Properties predicted by machine learning for real and hypothetical materials

compound & symmetry & case & theory & remark & transition level above valence band (+1/0) [eV] \\
\hline
Al2B2BaO7 & #155 & point defect Fe_Al & ML-r2SCAN with HSE06 band edges & further charges may be stable & 1.08 \\
Ga2O5Ti & #58 & point defect N_O & ML-r2SCAN with HSE06 band edges & further charges may be stable & 1.32 \\
Na2Ti4O9 & C2/m & interstitial H & ML-DD-RSH-CAM & further charges may be stable & 4.64 \\
ZnSiAs2 & I-42d & Pd on Si's site & ML-DD-RSH-CAM & further charges may be stable & 0.21 \\
FOTb & #129 & point defect Zr_Tb & ML-HSE & further charges may be stable; 4f levels left out & 5.12 \\
GaLu5S9 & #2 & point defect F_S & ML-r2SCAN with HSE06 band edges & further charges may be stable & 2.70 \\
SrBe2N2 & I4/mcm & interstitial Sr & ML-HSE & further charges may be stable & 3.01 \\
BaSe3 & #113 & point defect I_Se & ML-DD-RSH-CAM & further charges may be stable & 1.12 \\
Al3N4Pr & #156 & point defect N_i & ML-HSE & further charges may be stable; 4f levels left out & 0.93 \\
Ba2Cs4O10WZn3 & #2 & point defect Vac_O & ML-HSE & further charges may be stable & 2.71 \\
O12TeY6 & #148 & point defect C_O & ML-r2SCAN with HSE06 band edges & further charges may be stable & 3.08 \\
C2O6SrZn & #148 & point defect Zn_i & ML-r2SCAN with HSE06 band edges & further charges may be stable & 3.85 \\
O3SrTi & #99 & point defect N_O & ML-r2SCAN with HSE06 band edges & further charges may be stable & 1.28 \\
CaGa2O14P4 & #2 & point defect Vac_O & ML-r2SCAN with HSE06 band edges & further charges may be stable & 2.62 \\
Al4GeHg2Se8Si & #111 & point defect La_Hg & ML-HSE & further charges may be stable & 1.46 \\
Ca2Si & Pnma & Se on Si's site & ML-DD-RSH-CAM & further charges may be stable & 0.70 \\
Li2Mo2O7 & #2 & point defect Vac_Li & ML-HSE & further charges may be stable & 1.04 \\
CdPdAs4O12 & P-31m & As on Pd's site & ML-r2SCAN with HSE06 band edges & further charges may be stable & 2.76 \\
Fe2O4Sr & #227 & point defect Fe_Sr & ML-HSE & further charges may be stable & 1.87 \\
spinel O4Sc2Zn & - & point defect Zr_Sc & ML-r2SCAN with HSE06 band edges & further charges may be stable & 4.83 \\
MoO3 & #11 & point defect Cr_Mo & ML-r2SCAN+rVV10 with HSE06 band edges & further charges may be stable & 1.22 \\
FeGeSe & #14 & point defect Ge_Fe & ML-HSE & further charges may be stable & 0.59 \\
Lu2O2S & #194 & point defect Vac_S & ML-r2SCAN with HSE06 band edges & further charges may be stable & 2.67 \\
AsCa2O6Sc & #36 & point defect O_i & ML-r2SCAN with HSE06 band edges & further charges may be stable & 1.00 \\
CCsNSe & #62 & point defect H_i & ML-HSE & further charges may be stable & 2.18 \\
HfO3Zn & #161 & point defect Al_Zn & ML-r2SCAN with HSE06 band edges & further charges may be stable & 5.01 \\
Cu3Sb4Y3 & #220 & point defect Th_Y & ML-HSE & further charges may be stable & 0.62 \\
O5Sn2Zn & #63 & point defect Au_Zn & ML-HSE & further charges may be stable & 1.71 \\
defect chalcopyrite Al2Te4Zn & - & point defect Ga_Zn & ML-HSE & further charges may be stable & 1.88 \\
O2Te & #19 & point defect Cl_O & ML-r2SCAN with HSE06 band edges & further charges may be stable & 2.93 \\
Cd2HgTe3 & #36 & point defect Te_i & ML-r2SCAN+rVV10 with HSE06 band edges & further charges may be stable & 0.27 \\
La2O6PdTi & #14 & point defect Nb_Ti & ML-HSE & further charges may be stable & 2.35 \\